# Neural-network predictions for materials that may not exist

With ML-DFT (r2SCAN), we obtain for LaRhSe3 [Pnma] (remark: without LO-TO splitting) a highest zone-center phonon of 246 cm-1.

Calculations on the dilute limit of Co doping in Ru [P63/mmc] with ML-DFT (r2SCAN) yield a heat of solution from its element of 0.6 eV.

Calculations on a hydrogen interstitial in La2O3 [P-3m1] (defect formation energy minimized over growth conditions) with ML-r2SCAN with HSE06 band edges (remark: further charges may be stable) yield a formation energy with Fermi level in mid gap of 1.0 eV.

With ML-hybrid DFT (HSE06), we obtain for K2LaNpS4(011) [P2/m] (from the bulk band edges) an ionization potential of 3.8 eV.

With ML-r2SCAN+rVV10, we obtain for SiO2(111) [Pa-3] an ionization potential of 8.2 eV.

With ML-r2SCAN+rVV10, we obtain for Li3CoF6 [P21/c] a bulk modulus of 68 GPa.

Calculations on a native strontium interstitial in Sr2Ga6O11 [Pnnm] with ML-hybrid DFT (HSE06) (remark: further charges may be stable) yield a transition level above valence band (+1/0) of 4.7 eV.

Calculations on a bromine dopant on a sulfur site in ordered Hg0.25Zn0.75S [Pmn21] with an ML model of the study of a defect (r2SCAN, against HSE06's band edges) (remark: further charges may be stable) yield a defect's formation energy in mid-gap, under the growth that favours it of 0.5 eV.

With ML-hybrid DFT (HSE06), we obtain for amorphous Si73La27 oxynitride with 36% N (remark: a learned potential made the glass) an estimated gap with tail states of 4.4 eV.

With ML-DFT (r2SCAN), we obtain for crystalline IrMo on a-SiO2 (remark: a learned potential made the glass; this method failed a lab check) an effective work function of 4.6 eV.

Calculations on Y2LuFeGe5 [P-3m1] with ML-DFT (r2SCAN) yield a shear modulus of 49 GPa.

Calculations on Fd-3m YNi2(100)/R-3c FeBO3(10-14) with ML-r2SCAN+rVV10 with HSE06 band edges (remark: this method failed a lab check) yield an electron barrier of 1.0 eV.